# Output of a DFT surrogate for known or invented materials

Calculations on Ce1 Ru1 Si2 (space group P2_1/m) with ML-r2SCAN yield a shear modulus of 71 GPa.
With ML-r2SCAN with HSE06 band edges, we obtain for antisite Cu on the Cr sublattice (Cu_Cr) in Cr1 Cu2 O4 Zn1 (space group P-3m1) (remark: further charges may be stable) a transition level above valence band (0/-1) of 1.15 eV.
With ML-r2SCAN, we obtain for amorphous 71.6SiO2-23.2TiO2-5.3Al2O3 (mol%) (remark: a learned potential made the glass) a formation energy of -2.96 eV/atom.
With ML-r2SCAN+rVV10, we obtain for the Rh(110)/ML InSe contact a unrelaxed work of separation of 1.97 J/m².